Rough figures, taken from calculations and perturbed at random.

The predicted binding energy Eb (positive = bound) for neutral defects for the Y-Y pair (Y_Zr–Y_Hf) in ordered Hf0.5Zr0.5O2 (Pc, No. 7, an ordered alloy), using approximate DFT-HSE06, is about -0.14 eV.
For F on O's site next to Sc on Ti's site in tetragonal SrTiO3 (I4/mcm) (remark: sensitive to the host's soft mode; the perfect host can distort, which the reference lacks), the binding energy Eb (positive = bound) for neutral defects at the approximate DFT-HSE06 level of theory is 3.53 eV.
Going by approximate DFT-HSE06, the binding energy Eb (positive = bound) for neutral defects for the Bi-As pair (Bi_Ge–As_Ge) in Ge should be 0.77 eV.
Property: binding energy Eb (positive = bound) for neutral defects; system: the Ga-Al pair (Ga_Mg–Al_Mg) in MgO; approximate DFT-HSE06 value: about 1.3 eV.
If approximate DFT-HSE06 is used for the Ge-Be pair (Ge_Al–Be_Al) in AlN, the resulting binding energy Eb (positive = bound) for neutral defects is 4.7 eV.
The approximate DFT-HSE06 data give the binding energy Eb (positive = bound) for neutral defects for the Si-Mg pair (Si_Hf–Mg_Hf) in HfO2 (Pca2_1, No. 29) (remark: the host may rearrange around Mg_Hf–Si_Hf(0); the host may rearrange around Mg_Hf(0)) as about 1.54 eV.
The binding energy Eb (positive = bound) for neutral defects for the Si-S pair (Si_Al–S_N) in AlN, according to approximate DFT-HSE06, is 1.7 eV.
Our approximate DFT-HSE06 estimate of the binding energy Eb (positive = bound) for neutral defects for Al on La's site next to a vacancy of La in hexagonal La2O3 (P-3m1) (remark: the host may rearrange around Al_La–v_La(0); Al_La–v_La can rearrange into a lower defect; the host may rearrange around v_La(0)) is about 0.07 eV.
Method: approximate DFT-HSE06; property: binding energy Eb (positive = bound) for neutral defects; structure: the Te-Te pair (Te_Sb–Te_Sb) in GaSb; value: -0.1 eV.
In this work, the binding energy Eb (positive = bound) for neutral defects for the Hf-C pair (Hf_Al–C_Al) in sapphire (Al2O3) (remark: C_Al–Hf_Al(0) has rearranged away from the named sites) at the approximate DFT-HSE06 level is 3.70 eV.
The approximate DFT-HSE06 functional places the binding energy Eb (positive = bound) for neutral defects for the Cl-Cl pair (Cl_Se–Cl_Se) in ZnSe (remark: the host may rearrange around Cl_Se–Cl_Se(0)) at 0.5 eV.
Estimated binding energy Eb (positive = bound) for neutral defects for the Ca-Al pair (Ca_Y–Al_Y) in C-type Y2O3 (approximate DFT-HSE06): 0.80 eV.
The binding energy Eb (positive = bound) for neutral defects obtained with approximate DFT-HSE06 for the Ti-Ge pair (Ti_In–Ge_In) in cubic In2O3 is -0.56 eV.
Estimated binding energy Eb (positive = bound) for neutral defects for the Be-Be pair (Be_C–Be_C) in diamond (C) (approximate DFT-HSE06): 3.2 eV.
